Estimates for ideal, clean interfaces

1. Cu(111) coating on BaO(110) (rock salt type): ML-r2SCAN+rVV10 (remark: this method failed a lab check: a work of adhesion's change between two substrates) work of separation 1.07 J/m²
2. hexagonal Ti(0001)/NiAs-type RhTe(10-10): ML-r2SCAN+rVV10 work of separation 3.45 J/m²
3. cubic VH2(111)/rhombohedral Al4C3(0001): ML-r2SCAN+rVV10 (remark: this method failed a lab check: work of separation) work of separation 0.91 J/m²
4. rhombohedral Sr3P2O8(01-12)/half-Heusler TmNiSb(110): ML-r2SCAN+rVV10 work of separation 0.97 J/m²
5. bcc Mo(100)/cubic BaS(100): ML-r2SCAN+rVV10 (remark: this method failed a lab check: work of separation) work of separation 1.4 J/m²
6. P63/mmc Tl(0001) on Cmcm TiSi2(010): ML-r2SCAN+rVV10 work of separation 1.65 J/m²
7. Fm-3m ThGe(100) on I-42m Cu2CdSiTe4(110): ML-r2SCAN+rVV10 (remark: this method failed a lab check: work of separation) work of separation 1.16 J/m²
8. P4/mmm NbIr(100) on I4/mmm In(101): ML-r2SCAN+rVV10 work of separation 3.43 J/m²